Estimated by a model fitted to DFT

K(110)/corundum-type Ga2O3(0001); estimated r2SCAN+rVV10 (remark: this method failed a lab check: a work of adhesion's change between two substrates); W_sep: 1.38 J/m2
hexagonal LaCu2(10-11) grown on CrSi2-type TaGe2(10-11); estimated r2SCAN+rVV10; W_sep: 2.42 J/m2
pyrite-type PdSb2(100) grown on tetragonal BaTiO3(100); estimated r2SCAN+rVV10 (remark: this method failed a lab check: work of separation); W_sep: 0.57 J/m2
Pnma PdSi(101) on P-62m CaAgP(10-10); estimated r2SCAN+rVV10 (remark: this method failed a lab check: work of separation); W_sep: 2.06 J/m2